Properties predicted by machine learning for real and hypothetical materials

When Mg3La2Li (No. 166) is calculated with ML-DFT (r2SCAN), the average imaginary part of the interband relative permittivity (800–2500 nm) is 45.

We ran ML-DFT (r2SCAN) on Ir4MoGaAl2 (No. 44) and found that its average imaginary part of the interband relative permittivity (800–2500 nm) is 22.

We ran ML-DFT (r2SCAN) on Au4HgCd2 (No. 65) and found that its average imaginary part of the interband relative permittivity (800–2500 nm) is 39.

We ran ML-DFT (r2SCAN) on Pt3Hf2Mn3 (No. 71) and found that its average imaginary part of the interband relative permittivity (800–2500 nm) is 37.

We ran ML-DFT (r2SCAN) on BaRhGa3 (Imma) and found that its average imaginary part of the interband relative permittivity (800–2500 nm) is 28.

When Sn5Cr30Tm4Sb6Se15 (No. 29) is calculated with ML-DFT (r2SCAN), the average imaginary part of the interband relative permittivity (800–2500 nm) is 17.

We ran ML-DFT (r2SCAN) on CuCo3Fe6Al2 (No. 164) and found that its average imaginary part of the interband relative permittivity (800–2500 nm) is 27.

When Zr4Ni2S (C2/m) is calculated with ML-DFT (r2SCAN), the average imaginary part of the interband relative permittivity (800–2500 nm) is 39.

When Ta2Mg2B7 (No. 191) is calculated with ML-DFT (r2SCAN), the average imaginary part of the interband relative permittivity (800–2500 nm) is 18.

When Ag4Pd3Sc2 (No. 12) is calculated with ML-DFT (r2SCAN), the average imaginary part of the interband relative permittivity (800–2500 nm) is 27.

We ran ML-DFT (r2SCAN) on Sc5W (No. 140) and found that its average imaginary part of the interband relative permittivity (800–2500 nm) is 34.

We ran ML-DFT (r2SCAN) on P4Ga4Pd (No. 99) and found that its average imaginary part of the interband relative permittivity (800–2500 nm) is 9.